Properties predicted by machine learning for materials that may not exist (not simulated directly)

Calculations on Zn4Ga8Cu4Pd2Au9 in C2/m with ML-r²SCAN yield a quasi-static Q_LSPR (−ε_1/ε_2) at 633 nm of 1.02.
With ML-r²SCAN, we obtain for ScMg3Ga8 in P-43m a quasi-static Q_LSPR (−ε_1/ε_2) at 633 nm of 0.59.